Machine-learning estimates (not first-principles results)

| crystal | space group | functional | √⟨v_F²⟩ [×10⁵ m/s] |
|---|---|---|---|
| Ga2NiSc5 | Pbam, no. 55 | ML-r2SCAN | 2.2 |
| YAl2In2Si | Cmcm | ML-r2SCAN | 7.6 |
| Ag3CaIn2 | P6_3/mmc, no. 194 | ML-r2SCAN | 9 |
| RhSeSr4Te2 | P2/m, no. 10 | ML-r2SCAN+rVV10 | 3.3 |